{"compound": "SiIrS", "space_group": "P21/c, no. 14", "method": "ML-r²SCAN", "gap slope with pressure [meV/GPa]": 10}
{"compound": "copper germanium sulfide (Cu2GeS3)", "space_group": "Cc, no. 9", "method": "ML-r²SCAN", "largest longitudinal e [C/m²]": 0.18}